# Predictions of a model fitted to DFT for known or invented materials (not calculations)

When ZnPt9La2 in No. 65 is calculated with ML-DFT-r2SCAN, the cohesive energy with SOC is 5.47 eV per atom.
When Bi2CoSc6 in No. 189 is calculated with ML-DFT-r2SCAN, the cohesive energy with SOC is 4.08 eV per atom.
When ZrPtSr2O6 in No. 13 is calculated with ML-DFT-r2SCAN, the cohesive energy with SOC is 5.84 eV per atom.
We ran ML-r2SCAN+rVV10 on Bi2PtDy6 in No. 189 and found that its cohesive energy with SOC is 4.81 eV per atom.